Calculated results with some random noise added

Calculations on the Mg–C complex (Mg_Ga–C_O) in β-Ga2O3 with approximate HSE06 hybrid DFT yield an E_bind for (C_O–Mg_Ga)^+2 from C_O^+3 + Mg_Ga^-1 (isolated defects minus complex) of 1.05 eV.
With approximate HSE06 hybrid DFT, we obtain for the Mg–Hf complex (Mg_Al–Hf_Al) in rhombohedral perovskite AlLaO3 an E_bind for (Hf_Al–Mg_Al)^+2 from Hf_Al^+1 + Mg_Al^+1 (isolated defects minus complex) of 0.18 eV.
Calculations on the Zr–Si complex (Zr_In–Si_In) in bixbyite In2O3 (space group Ia-3, no. 206) with approximate HSE06 hybrid DFT yield an E_bind for (Si_In–Zr_In)^+2 from Si_In^+1 + Zr_In^+1 (isolated defects minus complex) of 0.2 eV.
With approximate HSE06 hybrid DFT, we obtain for the N–F complex (N_O–F_O) in HfO2 (space group Pca21, no. 29) a charge-state transition level (0/+1) referenced to the VBM of 2.32 eV.
With approximate HSE06 hybrid DFT, we obtain for the Si–C complex (Si_Al–C_O) in alpha-Al2O3 (space group R-3c, no. 167) a charge-state transition level (−1/0) referenced to the VBM of 4.59 eV.
With approximate HSE06 hybrid DFT, we obtain for interstitial H in 3C-SiC (space group F-43m) a charge-state transition level (−1/+1) under the CBM of 0.09 eV.
Calculations on P on Si's site next to a vacancy of Hf in HfSiO4 (space group I41/amd) with approximate HSE06 hybrid DFT (remark: P_Si–v_Hf can rearrange into a lower defect) yield an E_bind for (P_Si–V_Hf)^-1 from P_Si^+1 + V_Hf^-2 (isolated defects minus complex) of 1.45 eV.
Calculations on B on Mg's site next to interstitial H in MgO (space group Fm-3m) with approximate HSE06 hybrid DFT yield an E_bind for EF = Ev + Eg/2 (isolated defects minus complex) of 0.74 eV.
Calculations on the Sc–Al complex (Sc_Hf–Al_Hf) in HfO4Zr (space group Pc, no. 7) (alloy with ordered site occupancy) with approximate HSE06 hybrid DFT (remark: the host may rearrange around Al_Hf–Sc_Hf(0)) yield a charge-state transition level (−2/0) referenced to the VBM of 1.51 eV.
Calculations on the vacancy–B complex (V_Ga–B_Ga) in GaN with approximate HSE06 hybrid DFT (remark: B_Ga–v_Ga can rearrange into a lower defect) yield an E_bind for (B_Ga–V_Ga)^-2 from B_Ga^0 + V_Ga^-2 (isolated defects minus complex) of 0.29 eV.
With approximate HSE06 hybrid DFT, we obtain for the Ga–Al complex (Ga_Si–Al_Si) in Si an E_bind for (Al_Si–Ga_Si)^0 from Al_Si^-1 + Ga_Si^-1 + 2 h⁺ (isolated defects minus complex) of 0.71 eV.
Calculations on the vacancy–Be complex (V_Al–Be_Al) in AlN with approximate HSE06 hybrid DFT (remark: Be_Al–v_Al can rearrange into a lower defect; v_Al can rearrange into a lower defect) yield an E_bind for neutral pair from neutral constituents (isolated defects minus complex) of 0.02 eV.